Neural-network predictions for materials that may not exist (not simulated directly).

a film of crystalline ScTi on amorphous ZrO2, with 7 interfacial O atoms per nm² was studied in ML-r2SCAN meta-GGA (remark: a learned potential made the glass), where its work of separation W_sep without relaxation equals 4.0 J/m^2.